All results below come from a machine-learned surrogate that estimates what the named method would give; none is a calculation or measurement. Some random noise has been added.

ML-r2SCAN predicts the relaxed separation work for a layer of Ag(111) on a substrate of ζ-Fe2N-type W2C(111) with F at an areal density of 10.2 nm^-2 sandwiched between them (remark: not checked against measurements) to be about 0.5 J/m2.
[ML-r2SCAN] The relaxed separation energy per unit area for the Ca(001)/Ga2O3(100) (β-gallia structure) interface after the addition of 8.0e14 atoms/cm² of Ti (remark: not checked against measurements) is 1.7 J/m².
ML-r2SCAN puts the work of separation after relaxation for the interface between Au(111) and NbC(110) (rock salt structure) containing 1.0e15 atoms/cm² of N (remark: not checked against measurements) at 0.05 J/m².
The relaxed separation work for an interface holding F impurities at 8.0e14 cm⁻² between CuPd(110) and rock salt-type VN(001) (remark: not checked against measurements), according to ML-r2SCAN, is 0.47 J/m².
With the ML-r2SCAN+rVV10 functional, the relaxed separation work for the Mg(0001)/V-ended V3Si(001) (A15 structure) junction incorporating B at 2.8 atoms per nm² (remark: this method has passed no lab check, and failed one on pairs that react) works out to 2.4 J/m2.
Method: ML-r2SCAN+rVV10; property: interfacial work of separation (both surfaces relaxed, impurity retained by the one that binds it more strongly); structure: NiAl(110) bonded to K-ended KMgF3(001) (cubic perovskite structure) with 2.1 atoms of C per square nanometre in between (remark: this method failed a lab check: a work of adhesion's change between two substrates); value: 0.4 J/m2.
The ML-r2SCAN relaxed work of separation for a layer of Pt(001) on a substrate of SrMoO4(112) (scheelite structure) with a sheet density of 5.6e14 B atoms per cm² sandwiched between them (remark: not checked against measurements) is about 0.50 J/m².
ML-r2SCAN film-substrate work of separation (including relaxation, with the impurity remaining on the surface where it is more stable) for the Mo(110)/CaO(110) (rock salt structure) boundary decorated with Cl at a dose of 9.3e14 cm^-2 (remark: not checked against measurements): 0.3 J/m².
